Within ML-r2SCAN, ordered Hg0.375Mg0.625I2 (space group C2, No. 5) is found to have a bulk modulus B of 9.1 GPa.

Within ML-r²SCAN+rVV10, IrBiS (space group Pca21, No. 29) is found to have a bulk modulus B of 147 GPa.

Within ML-r2SCAN, Y12MgPd6 (space group Im-3) is found to have a bulk modulus B of 57 GPa.

Ge2Sb2S6 (space group P63/m, No. 176) was studied in ML-r²SCAN+rVV10, where its bulk modulus B equals 21.9 GPa.

Zn4ZrSr (space group P6/mmm, No. 191) was studied in ML-r2SCAN, where its bulk modulus B equals 64 GPa.

ZnRu3Si2 (space group P-3m1, No. 164) was studied in ML-r2SCAN, where its bulk modulus B equals 255 GPa.

Within ML-r2SCAN, SnGa2Li2GeC2 (space group P-62m, No. 189) is found to have a bulk modulus B of 82 GPa.

Mo3KTe3 (space group P63/m, No. 176) was studied in ML-r2SCAN, where its bulk modulus B equals 31.2 GPa.

Within ML-r2SCAN, Pt2Tl2NbMg4O14 (space group P4/mmm, No. 123) is found to have a bulk modulus B of 167 GPa.

Within ML-r2SCAN, CaBa3Ge2O8 (space group P1, No. 1) is found to have a bulk modulus B of 77 GPa.

Cu4Ce5S10 (space group P-6m2, No. 187) was studied in ML-r2SCAN, where its bulk modulus B equals 75 GPa.

Within ML-r2SCAN, Ag3RuSc4 (space group P4/mmm, No. 123) is found to have a bulk modulus B of 99 GPa.

Within ML-r2SCAN, Al2PtIrSr (space group P4/nmm, No. 129) is found to have a bulk modulus B of 116 GPa.

Within ML-LDA, GaTi4C2 (space group Pmma, No. 51) is found to have a bulk modulus B of 180 GPa.

Mg4SrSe5 (space group I4/mmm, No. 139) was studied in ML-r²SCAN+rVV10, where its bulk modulus B equals 63 GPa.

SnIn6Cu3TlTe13 (space group P1, No. 1) was studied in ML-r2SCAN, where its bulk modulus B equals 25.4 GPa.